formula, symmetry, method, optical permittivity ε_opt
Zr2(CN2)F6, P42/mcm, ML-r²SCANh, 2.77
Sc2Ga3Rh4N3O9, P21/m, ML-hybrid DFT (HSE06), 5.94